Estimated by a model fitted to DFT

## CaNb2O4(010) [Pbcm] covered by Pd2B(101) [Pnnm]
surrogate r²SCAN+rVV10 results
remark: this method failed a lab check: work of separation
interface separation energy: 1.62 J/m^2

## LaCd(100) [Pm-3m] covered by Co2Si(100) [Pnma]
surrogate r²SCAN+rVV10 results
interface separation energy: 3.95 J/m^2